Properties predicted by machine learning:

With ML-r2SCAN with HSE06's shift, we obtain for non-crystalline 64.9SiO$_{2}$·27BaO·8.1B$_{2}$O$_{3}$ (remark: a learned potential made the glass; this method failed a lab check) an estimated Tauc gap of 6.39 eV.